Y3TlO6 (R-3) was studied in ML-r2SCAN, where its average linear thermal expansion coefficient at 300 K equals 6.9 ppm/°C.
Ca2Rh5InGe2 (P4/mbm) was studied in ML-r2SCAN, quasi-harmonic to first order, where its mean linear thermal expansion coefficient at 300 K from r2SCAN equals 11.1 ppm/°C.
Within ML-r2SCAN, quasi-harmonic to first order, orthorhombic Mg₂ZrO₄ (Pbam, #55) is found to have a mean linear thermal expansion coefficient at 300 K from r2SCAN of 11.2 ppm/°C.
orthorhombic Zr₅B₆ (Cmmm, #65) was studied in ML-r2SCAN+rVV10, quasi-harmonic to first order, where its mean linear thermal expansion coefficient at 300 K from r2SCAN equals 5.8 ppm/°C.
Within ML-r2SCAN, orthorhombic SrGd₂O₄ (Pnma, #62) is found to have an average linear thermal expansion coefficient at 300 K of 11.2 ppm/°C.
Within ML-r2SCAN+rVV10, cubic scandium antimonide (ScSb) (Fm-3m, #225) is found to have an average linear thermal expansion coefficient at 300 K of 10.6 ppm/°C.
Within ML-r2SCAN, quasi-harmonic to first order, Hf2ZrFe3 (P63/mmc) is found to have a mean linear thermal expansion coefficient at 300 K from r2SCAN of 7.7 ppm/°C.
orthorhombic Ba₂CdTe₃ (Pnma, #62) was studied in ML-r2SCAN+rVV10, quasi-harmonic to first order, where its mean linear thermal expansion coefficient at 300 K from r2SCAN equals 16.0 ppm/°C.